Estimates from a network trained on simulations for known or invented materials (not first-principles results)

Na3BaAs2 (Immm) | ML-r²SCAN, of the electrons alone, at long wavelengths | refraction index 2.75
LaFeCuSi4 (R3m) | ML-r²SCAN | absorptive part ε_2 of the complex permittivity for 633 nm light 24.3
Ba2CaCuMg2F14 (Cc) | ML-r²SCAN+U shifted to the HSE06 gap | static electronic birefringence 0.105
MnFr6Mg (I4/mmm) | ML-r²SCAN | magnetisation μ_0M 0.021 T
B2Ru (I4/mcm), (001) surface | ML-r²SCAN | azimuthally averaged tensile surface stress 2.35 N/m
HfCuAlPd (P4mm) | ML-r²SCAN | imaginary part of the interband dielectric function at 1.5 eV 23.6
Zr2Ni2GaSb(110) (I-42d), from the bulk band edges | ML-r²SCAN+rVV10 | electron affinity (EA) 3.74 eV
Mg3Y2Si3O12 (Ia-3d) | ML-r²SCAN | predicted direct band gap 5.06 eV
MgPdGa (C2/m) | ML-r²SCAN | imaginary part of the interband dielectric function at 5 eV 5.67
Y8Ni7AgO24 (Pmmm) | ML-r²SCAN+U | d ln μ/d ln V of the magnetic moment μ 1.10
Ba2IrPd3As4 (P-4m2) | ML-r²SCAN | absorption cross section per unit volume of a small sphere in water from 700 to 1350 nm 7.40 μm²/μm³
CaBe13 (Fm-3c) | ML-r²SCAN | Debye characteristic temperature 1036 K
SrMg2Al3Pt2 (P63/mmc) | ML-r²SCAN | minimum plasma frequency 2.77 eV
MoGeS3 (C2/m) | ML-r²SCAN+rVV10 shifted to the HSE06 gap | refractive index in the long-wavelength limit 3.35
Ba2Co(CO3)F5 (P21/c) | ML-r²SCAN+U | gap to the next-higher conduction band 0.01 eV
Bi3FeWO6S3 (P3m1) | ML-r²SCAN shifted to the HSE06 gap | direct optical absorption onset E_onset at 1 μm⁻¹ 1.98 eV
Y2Ti3MnN18 (Imm2) | ML-r²SCAN | spin polarization at the Fermi level 16 %
Bi2TeSCl2 (P3m1) | ML-r²SCAN shifted to the HSE06 gap+SOC | refractive index along the c axis at 589 nm 3.11
Ba4Bi3LuO12 (Im-3m) | ML-r²SCAN | cohesive energy E_c 4.95 eV atom⁻¹
TiWN (P4/nmm) | ML-r²SCAN | Poisson's ratio 0.276
BaP (Pbca), at 300 K | ML-r²SCAN+rVV10 | lattice thermal conductivity 2.14 W/m·K
Ag2ZnIn2S5 (Cm), lithium-on-zinc substitution (Li_Zn) | ML-r²SCAN with HSE06 band edges (remark: further charges may be stable) | (−/0) thermodynamic transition level below the conduction band edge 1.14 eV
Sc2Pd3PtGa4 (P-3m1) | ML-r²SCAN | longitudinal wave speed c_L 4.38 km/s
Ta3SnP2 (P63/mmc) | ML-r²SCAN | electrical resistivity times electron mean free path (ρ·λ) for transport along the best axis 14.9 ×10⁻¹⁶ Ω m²